compound & space group & case & functional & E$_{f}$ [eV] \\
\hline
CaRhAs$_{2}$ & I4/mmm & neutral vacancy on the Rh sublattice (V$_{Rh}$), Rh-rich & ML-r²SCAN & 1.57 \\
CaLa$_{2}$Cu$_{2}$O$_{6}$ & I4/mmm & neutral vacancy on the O sublattice (V$_{O}$), O-rich & ML-r²SCAN & 2.68 \\
SrCuBa$_{4}$ & Cmcm & neutral vacancy on the Ba sublattice (V$_{Ba}$), Ba-rich & ML-r²SCAN & 0.92 \\
YIn(PO$_{4}$)$_{2}$ & C2/m & neutral vacancy on the O sublattice (V$_{O}$), O-rich & ML-HSE06 & 4.33 \\
Mn$_{3}$Co$_{4}$Ge$_{6}$Bi$_{6}$Se$_{18}$ & Fd-3m & neutral vacancy on the Bi sublattice (V$_{Bi}$), Bi-rich & ML-r²SCAN & 0.81 \\
Ba6Ta5O18 & R-3m & neutral O vacancy, O-rich & ML-r²SCAN & 6.20 \\
LaRh$_{4}$Si$_{4}$ & P4$_{2}$/n & neutral vacancy on the La sublattice (V$_{La}$), La-rich & ML-r²SCAN & 4.35 \\
indium sesquitelluride (In$_{2}$Te$_{3}$) & Cc & neutral vacancy on the In sublattice (V$_{In}$), In-rich & ML-r2SCAN+rVV10 & 2.22 \\
VBi$_{6}$Sn$_{6}$ & P6/mmm & neutral vacancy on the Bi sublattice (v$_{Bi}$), Bi-rich & ML-r²SCAN & 0.63 \\
Al$_{5}$C$_{3}$As & P6$_{3}$/mmc & neutral vacancy on the C sublattice (V$_{C}$), C-rich & ML-r²SCAN & 2.69 \\
Ti17Ru25Ir6Sb16 & I-43m & neutral Ti vacancy, Ti-rich & ML-r²SCAN & 0.82 \\
Zr$_{5}$Ti$_{5}$Zn$_{3}$BSb$_{6}$ & P6$_{3}$/mcm & neutral vacancy on the B sublattice (V$_{B}$), B-rich & ML-r²SCAN & 1.49 \\
K$_{6}$Na$_{2}$ScTc$_{4}$HO$_{17}$ & C2/m & neutral vacancy on the Tc sublattice (V$_{Tc}$), Tc-rich & ML-r²SCAN & 3.65 \\
Mg$_{4}$MnZn$_{8}$Au$_{3}$ & Cm & neutral vacancy on the Au sublattice (V$_{Au}$), Au-rich & ML-r²SCAN & 1.45 \\
pentlandite-type Co$_{8}$PdS$_{8}$ & - & neutral vacancy on the S sublattice (V$_{S}$), S-rich & ML-r2SCAN+D4 & 3.43 \\
Cs3CdTe3 & C2/m & neutral Te vacancy, Te-rich & ML-r²SCAN & 1.12 \\
ZrY3N4 & Pm-3m & neutral Zr vacancy, Zr-rich & ML-r²SCAN & 4.65 \\
orthorhombic TcMo7S16 & Amm2, no. 38 & neutral point defect V_{Tc}, at the Tc-rich extreme & ML-r2SCAN+rVV10 & 4.85 \\
HfTi$_{2}$O$_{6}$ & P4$_{2}$/mnm & neutral vacancy on the O sublattice (V$_{O}$), O-rich & ML-r²SCAN & 5.71 \\
Al4C2SeS & P21 & neutral S vacancy, S-rich & ML-r2SCAN+rVV10 & 4.72 \\
LaFeO3 & Pnma & neutral La vacancy, La-rich & ML-r2SCAN+U & 11.99 \\
hexagonal Ni8LaSrB2 & P6/mmm, no. 191 & neutral point defect V_{B}, at the B-rich extreme & ML-LDA & 1.84 \\
Pt$_{2}$MoO$_{5}$ & C2/m & neutral vacancy on the O sublattice (V$_{O}$), O-rich & ML-r²SCAN & 3.35 \\
monoclinic Pr2PbSi2S8 & Cc, no. 9 & neutral point defect V_{Pb}, at the Pb-rich extreme & ML-r²SCAN & 3.60 \\
RbIr$_{2}$Sb$_{2}$ & I4/mmm & neutral vacancy on the Ir sublattice (V$_{Ir}$), Ir-rich & ML-r²SCAN & 0.42 \\
LiSn3 & Pm-3m & neutral Li vacancy, Li-rich & ML-r²SCAN & 0.78 \\
Ti8Si5 & C2/m & neutral Si vacancy, Si-rich & ML-r²SCAN & 3.42 \\
Ag$_{2}$ZnGeTe$_{4}$ & I-42m & neutral vacancy on the Te sublattice (V$_{Te}$), Te-rich & ML-r2SCAN+rVV10 & 1.57 \\
Sc$_{2}$Nb$_{3}$Fe$_{3}$ & P6/mmm & neutral vacancy on the Fe sublattice (V$_{Fe}$), Fe-rich & ML-r²SCAN & 1.74 \\
Al2Sc4N3 & Fmmm & neutral Al vacancy, Al-rich & ML-r²SCAN & 1.40 \\
NiVS$_{2}$ & P-3m1 & neutral vacancy on the vanadium sublattice (v$_{V}$), V-rich & ML-r²SCAN & 2.51 \\
tin(IV) oxide (SnO$_{2}$) & C2/c & neutral vacancy on the Sn sublattice (V$_{Sn}$), Sn-rich & ML-r2SCAN+rVV10 & 10.22 \\